Machine-learning estimates, not calculations

## F-43m BP(110) on F-43m Li2AgSb(110)
ML-predicted r²SCAN+rVV10 results
work of separation: 1.2 J m⁻²

## R3m NiS(11-20) covered by Fm-3m NiSi2(110)
ML-predicted r²SCAN+rVV10 results
work of separation: 1.9 J m⁻²

## P21/c SrNb2O6(101) on P212121 BaSiO3(001)
ML-predicted r²SCAN+rVV10 results
work of separation: 0.9 J m⁻²

## LaB6(111) (calcium hexaboride structure) with an Ir(111) overlayer
ML-predicted r²SCAN+rVV10 results
remark: this method has passed no lab check, and failed one on pairs that react
work of separation: 3.3 J m⁻²

## In2O3(0001) (corundum structure) with a Zn(0001) overlayer
ML-predicted r²SCAN+rVV10 results
remark: this method failed a lab check: a work of adhesion's change between two substrates
work of separation: 1.3 J m⁻²

## Cmcm BaPd(010) covered by I-4 Ni3P(100)
ML-predicted r²SCAN+rVV10 results
work of separation: 2 J m⁻²

## Fd-3m ZnGa2O4(100) covered by P6_3/mmc Ru(10-10)
ML-predicted r²SCAN+rVV10 results
remark: this method failed a lab check: work of separation
work of separation: 2.2 J m⁻²

## R-3m Ti8C5(01-12) on I-4 ZnIn2Te4(100)
ML-predicted r²SCAN+rVV10 results
remark: this method failed a lab check: work of separation
work of separation: 1.8 J m⁻²

## P6_3/mmc LiNbO2(0001) covered by Fm-3m Yb(111)
ML-predicted r²SCAN+rVV10 results
remark: this method failed a lab check: work of separation
work of separation: 1 J m⁻²

## R-3c Al2O3(01-12) covered by Pm-3m TmTl(111)
ML-predicted r²SCAN+rVV10 results
remark: this method failed a lab check: work of separation
work of separation: 1.7 J m⁻²

## Pnma NiGe(001) covered by Pm-3m ErMg(100)
ML-predicted r²SCAN+rVV10 results
work of separation: 3.4 J m⁻²

## B-terminated ReB2(0001) (rhenium diboride structure) with a Ta(110) overlayer
ML-predicted r²SCAN+rVV10 results
remark: this method has passed no lab check, and failed one on pairs that react
work of separation: 5.3 J m⁻²